Approximate values: calculated results with some random noise added.

In the case of a P6̄m2 WC(101̄0)/I4̄3d Sc₄C₃(110) stack (remark: this method failed a lab check: a barrier's change between two metals on one substrate), the Schottky barrier height for electrons from approximate r2SCAN+rVV10 with HSE06 band edges is 0.9 eV.
Within approximate r²SCAN, the migration energy for two-dimensional diffusion in the (0 0 1) plane for Au interstitial migration in ordered In₀.₅Ga₀.₅As (P4̄m2, No. 115, ordered zinc-blende, q = +1) comes to 0.7 eV.
Q: What is the approximate HSE06 Eb for neutral pair from neutral constituents (positive if bound) for the B_{Ge}–In_{Ge} center in alpha-germanium? A: about -0.94 eV.
Estimated upper bound on the 3D migration barrier for S interstitial migration in lithium tantalate (R3c, No. 161, rhombohedral, q = -2) (remark: In r2SCAN a form with the displaced host atom further from the guest, or the host further rearranged, lies up to 0.3 eV below the lowest compact form; The lowest form's or the saddle's largest moves, in the smaller cell and then in HSE06, add up to over 0.8 Å, so HSE06's value is less sure) (approximate r²SCAN): 1.05 eV.
